Estimated by a model fitted to DFT

surrogate r²SCAN+rVV10 predicts that the CsCl-type YAg(100)/trigonal Hf$_2$N$_2$S(0001) interface (remark: this method failed a lab check: work of separation) has an ideal work of separation (W$_{sep}$) of 2.5 J m-2.
surrogate r²SCAN+rVV10 gives the cubic MgPd(100)/orthorhombic PtGeSe(100) interface (remark: this method failed a lab check: work of separation) an ideal work of separation (W$_{sep}$) of 2.2 J m-2.
surrogate r²SCAN+rVV10 gives the orthorhombic IrSi(011)/monoclinic Ta$_2$O$_5$(100) interface (remark: this method failed a lab check: work of separation) an ideal work of separation (W$_{sep}$) of 1.3 J m-2.
surrogate r²SCAN+rVV10 gives the orthorhombic Y$_3$TaO$_7$(010)/tetragonal In$_2$S$_3$(001) interface an ideal work of separation (W$_{sep}$) of 0.9 J m-2.
surrogate r²SCAN+rVV10 gives Fm-3m AgCl(110) on P63/mmc CaIn2P2(0001) an ideal work of separation (W$_{sep}$) of 1.2 J m-2.
surrogate r²SCAN+rVV10 gives the tetragonal CdSiAs$_2$(110)/tetragonal AgAlS$_2$(110) interface an ideal work of separation (W$_{sep}$) of 0.7 J m-2.
surrogate r²SCAN+rVV10 predicts that the orthorhombic Nb$_5$B$_6$(010)/hexagonal TiB$_2$(10$\bar{1}$1) interface has an ideal work of separation (W$_{sep}$) of 4.3 J m-2.
surrogate r²SCAN+rVV10 gives the rhombohedral PdCoO$_2$(0001)/monoclinic ScTaO$_4$(110) interface (remark: this method failed a lab check: work of separation) an ideal work of separation (W$_{sep}$) of 1.8 J m-2.
surrogate r²SCAN+rVV10 predicts that the cubic PrH$_2$(111)/ζ-Fe2N-type W$_2$C(101) interface has an ideal work of separation (W$_{sep}$) of 2.9 J m-2.
surrogate r²SCAN+rVV10 gives P-3m1 HfS2(0001) on I41/amd YVO4(100) an ideal work of separation (W$_{sep}$) of 0.3 J m-2.
surrogate r²SCAN+rVV10 predicts that the cubic AlSb(110)/β-SiB$_3$(010) interface has an ideal work of separation (W$_{sep}$) of 1.7 J m-2.
surrogate r²SCAN+rVV10 gives the loellingite FeAs$_2$(101)/trigonal SrMg$_2$N$_2$(0001) interface an ideal work of separation (W$_{sep}$) of 1.3 J m-2.
surrogate r²SCAN+rVV10 predicts that the orthorhombic NiGe(001)/D0a Cu$_3$Al(100) interface has an ideal work of separation (W$_{sep}$) of 2.6 J m-2.
surrogate r²SCAN+rVV10 predicts that the face-centered cubic Au(110)/rhombohedral B$_6$P(10$\bar{1}$1) interface (remark: this method failed a lab check: work of separation) has an ideal work of separation (W$_{sep}$) of 3.8 J m-2.
surrogate r²SCAN+rVV10 gives Im-3m W(100) on P4/nmm ThOSe(001) (remark: this method failed a lab check: work of separation) an ideal work of separation (W$_{sep}$) of 1.8 J m-2.
surrogate r²SCAN+rVV10 gives the tetragonal Pt$_2$Si(100)/orthorhombic SrZrO$_3$(001) interface (remark: this method failed a lab check: work of separation) an ideal work of separation (W$_{sep}$) of 1.4 J m-2.